Machine-learning estimates, not calculations

estimated r²SCAN+rVV10 run on rhombohedral Bi₂Te₃(0001) with a tetragonal MnAl(201) overlayer (remark: this method failed a lab check: work of separation) finished: work of separation = 1.2 J/m²
estimated r²SCAN+rVV10 run on Fm-3m Au(100) on P63/mcm Ti5Si3(10-10) finished: work of separation = 3.85 J/m²
estimated r²SCAN+rVV10 run on Fm-3m Pt(100) on P63/mcm Zr5Al3C(0001) finished: work of separation = 5.57 J/m²
estimated r²SCAN+rVV10 run on film of Pt(001) on scheelite-type PbWO₄(101) (remark: this method failed a lab check: a work of adhesion's change between two substrates) finished: work of separation = 0.85 J/m²